ML estimates for possibly hypothetical materials:

Compound  Space group  Functional  ⟨ε2^inter⟩ (800–2500 nm)
monoclinic La2Ru2Si  C2/c  ML-DFT-r2SCAN  35.4
tetragonal AuIr  P4/nmm  ML-DFT-r2SCAN  68.7
rhombohedral In5PdRh2  R-3m  ML-DFT-r2SCAN  28.4
PdPtSn4  P4/mmm  ML-DFT-r2SCAN  26.3